- SnNb2O7 (Pnma): ML-r²SCAN+rVV10 vibrational free energy (298 K) 47 meV/atom
- Dy2MgWO7 (I-4m2): ML-r2SCAN meta-GGA vibrational free energy (298 K) 36 meV/atom